Approximate values from a learned model for real and hypothetical materials (not first-principles results):

When U$_{8}$VMo$_{2}$Tc (Imm2, no. 44) is calculated with ML-DFT (r2SCAN), the plasma frequency ω$_{p}$ is 2.64 eV.